Estimates, from a fitted model

Columns: ML-estimated formation enthalpy [eV/atom]; ML-estimated thermal conductivity [W/(cm K)]
Ce5N3: -1.4 0.101
HfPd6: -0.53 0.390
La0.08Ce2.92InO0.87: -1.4 0.069
dibromine pentoxide: 0.03 0.0219
SiZn (#62): -0.01 0.084
NiH6WO7 (#9): -1.3 0.0188
ScSe3Rh: -1.1 0.0298
Fe2Pt3: -0.23 0.50
YbNaRb2Cl6: -2.4 0.0110
Cs7Bi2Sb2: -0.55 0.00416
MgCr: 0.12 0.176
Ta0.85Bi0.15O0.98: -2.2 0.054
Ni2CrRh: -0.06 0.486
Cu0.92Zn0.207Co1.863S4: -0.52 0.0474
RhPt3: 0.01 0.60
ReH4NS4: -0.27 0.0212